{"formula": "Mg2CdZnSe4", "sg": "I-42m, #121", "case": "Dy_{Mg} center", "xc": "ML-HSE06", "remark": "further charges may be stable; 4f levels left out", "transition level above valence band (+1/0) [eV]": 2.7}
{"formula": "FrInBi2", "sg": "R-3m, #166", "xc": "ML-r²SCAN+rVV10", "plasma frequency [eV]": 1.8}